Estimated by a model fitted to DFT

## Pm-3m BaMoO3(100) with a Fm-3m Ag(111) overlayer
ML-r2SCAN+rVV10 results
ideal work of separation: 1.26 J/m2

## Fm-3m KCl(100) with a Pm-3m FeRh(100) overlayer
ML-r2SCAN+rVV10 results
remark: this method failed a lab check: work of separation
ideal work of separation: 0.68 J/m2

## P-4m2 AlGaAs2(100) [zincblende (110)] with a Pca21 HfO2(110) overlayer
ML-r2SCAN+rVV10 results
ideal work of separation: 1.32 J/m2

## P63/mmc Ta4AlC3(0001) with a P63/mcm Zr5Ge3(0001) overlayer
ML-r2SCAN+rVV10 results
ideal work of separation: 4.04 J/m2